These calculated values have been blurred a little, so none is exact.

Our approximate r2SCAN with HSE06 band edges estimate of the Schottky barrier to the valence band for WIr on AlGaN2(10-10) (remark: this method failed its lab check) is about 2.1 eV.
We consider the Si-decorated Σ9(221) GB of Ir (interstitial position 1), for which the approximate r2SCAN (Ansatz, relaxing) per-defect segregation energy is about -0.6 eV.
The approximate hybrid DFT (HSE06) value of the pair binding energy (positive if bound) for neutral pair from neutral constituents for the Ti-F pair (Ti_Hf–F_i) in monoclinic hafnia (remark: the host may rearrange around Ti_Hf–F_i(0); Ti_Hf–F_i can rearrange into a lower defect; the host may rearrange around F_i(0); F_i can rearrange into a lower defect) is 0.0 eV.
For As_i migration in ordered ferroelectric Hf0.5Zr0.5O2 (q = +5), the migration energy (Em) parallel to [1 0 0] at the approximate hybrid DFT (HSE06) level of theory is about 2.86 eV.
